Machine-learning estimates, not calculations

| crystal | method | remark | work of separation [J/m²] |
|---|---|---|---|
| zircon-type TbVO4(110) with a CsCl-type LiTl(100) overlayer | ML-predicted r²SCAN+rVV10 | this method failed a lab check: work of separation | 1.4 |
| Bi2O3(−101) covered by Zr(0001) | ML-predicted r²SCAN+rVV10 | this method failed a lab check: a work of adhesion's change between two substrates | 4.1 |